ML-DFT-PBEsol gives HfLuN2 [P4/mmm, #123] an electrical resistivity at 300 K of 9.2 uOhm cm.

ML-DFT (r2SCAN) predicts that BiLa12Ni6 [Im-3, #204] has an electrical resistivity at 300 K of 253 uOhm cm.

ML-DFT (r2SCAN) predicts that B2GaIr3 [P6/mmm, #191] has an electrical resistivity at 300 K of 32.0 uOhm cm.

ML-DFT (r2SCAN) gives Pa3Sn8Pt4 [R-3m] an electrical resistivity at 300 K of 89 uOhm cm.

ML-DFT (r2SCAN) gives YSn2 [Cmcm] an electrical resistivity at 300 K of 20.3 uOhm cm.

ML-DFT (r2SCAN) gives ScNi2Mg2 [I4/mmm] an electrical resistivity at 300 K of 10.0 uOhm cm.

ML-DFT-PBEsol gives CaGe3Tb [P21/m, #11] an electrical resistivity at 300 K of 59 uOhm cm.

ML-DFT (r2SCAN) gives Co3FeGa4Y2 [C222, #21] an electrical resistivity at 300 K of 52 uOhm cm.

ML-DFT (r2SCAN) predicts that ZrTa2C3 [P-3m1] has an electrical resistivity at 300 K of 20.2 uOhm cm.

ML-DFT (r2SCAN) predicts that B8Ti5Tl [P-6m2, #187] has an electrical resistivity at 300 K of 15.2 uOhm cm.

ML-DFT (r2SCAN) gives N7Y8 [Fm-3m, #225] an electrical resistivity at 300 K of 29.0 uOhm cm.

ML-PBEsol+SOC predicts that Ta3W [Immm, #71] has an electrical resistivity at 300 K of 11.9 uOhm cm.

ML-DFT-PBEsol predicts that Ba2Cu3HfPd [R-3m, #166] has an electrical resistivity at 300 K of 53 uOhm cm.

ML-DFT (r2SCAN) predicts that Ge2MgNd2 [P4/mbm, #127] has an electrical resistivity at 300 K of 50 uOhm cm.

ML-PBEsol+SOC predicts that Ir2NaO9PtRu [P-6m2, #187] has an electrical resistivity at 300 K of 62 uOhm cm.

ML-DFT (r2SCAN) predicts that B6Hf4Pd [P-3c1, #165] has an electrical resistivity at 300 K of 37.1 uOhm cm.